Estimates, from a fitted model

# ML-estimated mean atomic volume [Å³/atom]
V2TbNaO7: 13.90
Nb3S0.05Ga0.95: 17.18
BaPtF4: 17.27
Eu4Sn23 [Pm-3n]: 27.5
TmSi3Mo: 16.28
MgSnAs2: 27.1
Sc(P2Al3)2: 18.34
sodium tetrachlorogallate: 27.2
Ba3La6Cu3P4S25: 23.3
CdH7C5NBr2O2: 12.75
Mn3As2H16O16 [C2/m, #12]: 9.04
TaBr4: 29.3
Co0.57Mn0.43In2O4: 12.52
H2AuSNCl3F3: 17.23
Sr6La6YMnO18 [P-1, #2]: 16.06
Li2CuH4S2O10: 9.63
K2S3Zr [P2_1/m, #11]: 27.4
Li2Ga12Ni2O21: 10.37
Ba4NaAl2B8I3O18: 15.38
Ca3Sm2Ta2Cl2O10: 15.40
K3B20: 10.62
Mo5P0.18B2.82: 11.79
CaAlFeO4: 12.09
TiRu2Si5F6O5 [P2_1/c, #14]: 15.26
Ca2MnFe4O8: 11.10
PdIn5N3H9F2: 13.03
TbSiNi: 17.20
SrBa2Si2ClO7: 16.52
LiYH0.1F3.9: 11.72
CuH4C2S2ClO2: 13.75
Si6H15P2OK3: 15.54
EuCuSeCl: 22.8